Machine-learning estimates, not calculations

* Au(111) on NbSi2(0001) (C40 structure): surrogate r2SCAN+rVV10 (remark: this method has passed no lab check, and failed one on pairs that react) ideal work of separation 2.68 J/m^2
* R-3m KErTe2(0001) on Pnma YScO3(001): surrogate r2SCAN+rVV10 ideal work of separation 0.38 J/m^2
* rhombohedral Ni3Se2(01-12)/orthorhombic K2S3(100) interface: surrogate r2SCAN+rVV10 (remark: this method failed a lab check: work of separation) ideal work of separation 1.03 J/m^2
* hexagonal MoP(10-10)/cubic Ca3BiN(110) interface: surrogate r2SCAN+rVV10 (remark: this method failed a lab check: work of separation) ideal work of separation 1.29 J/m^2
* P6/mmm YSi2(10-10) on I-42m V3S(100): surrogate r2SCAN+rVV10 ideal work of separation 3.03 J/m^2
* Fm-3m Xe(110) on Fm-3m SrCl2(111): surrogate r2SCAN+rVV10 ideal work of separation 0.13 J/m^2
* P21/m PbTi3O7(001) on Pmn21 Cu2MgSiSe4(010): surrogate r2SCAN+rVV10 ideal work of separation 0.66 J/m^2
* Pnma IrGe(001) on P-1 HfZrO4(001) [baddeleyite (001)]: surrogate r2SCAN+rVV10 (remark: this method failed a lab check: work of separation) ideal work of separation 1.23 J/m^2